Estimates from a network trained on simulations for materials that may not exist

Crystal & Space group & Functional & Energy of the next conduction band above the lowest one [eV] \\
\hline
Bi1 F7 Ge1 & P2_1 & ML-r2SCAN & 0.46 \\
Ag3 Sb1 Te3 & R-3 & ML-r2SCAN+rVV10 & 0.22 \\
As2 Cs2 In1 K1 & P3 & ML-r2SCAN+rVV10 & 0.86 \\
Be2SiGeP2N2 & P21 & ML-r2SCAN & 0.24 \\